A fitted model's guesses for known or invented materials (not first-principles results)

At the ML-r²SCAN level, HgCd2Te3 (space group #36) shows a conduction-band effective mass of 0.067 m_e.